Machine-learned estimates follow: all values approximate what the named method would give, and none is a calculation or measurement. Some random noise has been added.

For a system consisting of interstitial F immediately neighbouring one S atom in an interstitial position in silicon, the ML-estimated HSE06 pair binding energy (energy of the isolated neutral defects minus that of the neutral pair) is 1.97 eV.
As for Sb substituting for Si at the boundary between Si(111) and a film of Re (remark: an idealized interface), the dopant segregation energy (best interface site relative to the semiconductor interior, negative if the interface is preferred) with ML-estimated r2SCAN comes out at -0.3 eV.
With the ML-estimated r2SCAN+rVV10 functional, the relaxed interfacial work of separation for a layer of Ta(110) on a substrate of ZrO2(001) (tetragonal zirconia structure) with C at a coverage of 0.20 ML sandwiched between them (remark: this method failed a lab check: a work of adhesion's change between two substrates) works out to 2.62 J/m².
The ML-estimated r2SCAN value of the relaxed film-substrate work of separation for the interface between Rh(111) and MoN(10-11) (δ-MoN structure) containing an amount of C equivalent to 0.20 ML (remark: not checked against measurements) is 2.5 J/m2.
In the case of silicon containing an extra Nb atom between lattice sites attached to a monovacancy with four P substituted in its first shell, the incremental binding energy (separate cluster and interstitial minus the combined complex, all neutral) from ML-estimated HSE06 is 2.24 eV.
The short answer is that the ML-estimated HSE06 pair dissociation energy (energy needed to split the neutral pair into isolated neutral defects) for the 1NN complex of a single Co interstitial with interstitial Sc in wurtzite AlN is 1.47 eV.
We consider an interface between amorphous Sn0.6Zn0.4O1.6 and Si(001) containing an extra Pd atom between lattice sites (remark: an idealized interface; a learned potential made the glass), for which the ML-estimated r2SCAN energy of segregation (dopant at the optimal interface site minus dopant in the semiconductor) is -0.2 eV.
